| Crystal | Symmetry | Case | Theory | Remark | Result |
|---|---|---|---|---|---|
| bilayer TaMgTe3 | - | - | ML-r²SCAN+rVV10 | this method failed a lab check | ideal work of separation 0.319 J m-2 |
| Y12Ge4AsP2Se3S2 | R3 | - | ML-r2SCAN | - | modulus of rigidity (G) 52 GPa |
| Fr2RbInF6 | Fm-3m | - | ML-r²SCAN+D4 | - | compression modulus 36.0 GPa |
| amorphous Ta55Ba21Ga13Ge11 oxide | - | - | ML-r²SCAN+rVV10 | a learned potential made the glass | energy of formation from the elements -2.89 eV atom⁻¹ |
| cubic ZrIr3 (100)/TiO2 (100) (P4_2/mnm) junction | - | - | ML-r²SCAN+rVV10 | this method failed a lab check | work of separation W_sep 2.07 J m-2 |
| interface between Cu3W and a-ZrO2 | - | - | ML-r2SCAN | a learned potential made the glass | work of separation with slabs frozen at the interface geometry 1.39 J m-2 |
| CsKPrScBr8 | P-1 | - | ML-r²SCAN+rVV10 | 4f levels left out | estimated E_gap 3.59 eV |
| glassy Ga–In–Ge–S (26 at.% Ga, 13 at.% In, 34 at.% Ge and 27 at.% S) | - | - | ML-r²SCAN+rVV10 | a learned potential made the glass | E 67 GPa |
| I4/mmm ZrH2(101) on F-43m ZnSe(111)A | - | - | ML-r²SCAN+rVV10 with HSE06 band edges | this method failed a lab check | n-SBH 0.78 eV |
| interface between Tc3Al and a-ZrO2 | - | - | ML-r2SCAN | a learned potential made the glass; this method failed a lab check | metal gate effective work function 4.10 eV |
| Hf5TaSi4(2 1 0) slab | P4/m | - | ML-r2SCAN | - | electron work function 4.05 eV |
| Im-3m Ta(100) on P-1 HfZrO4(001) [baddeleyite (001)] | - | - | ML-r²SCAN+rVV10 with HSE06 band edges | this method failed a lab check | n-SBH 1.07 eV |
| CaNb2O4 | Pbcm | N_{O} | ML-r²SCAN with HSE06 band edges | further charges may be stable | E(0/-1) - E_VBM 0.05 eV |
| AlMgAs2 | P4/mmm | - | ML-r2SCAN | - | ħω_p 7.12 eV |
| Li10Si7(1 5 1) slab | C2/m | - | ML-r2SCAN | - | electron work function 3.27 eV |
| InCrO4 | I4122 | - | ML-HSE06 | - | optical dielectric constant 4.48 |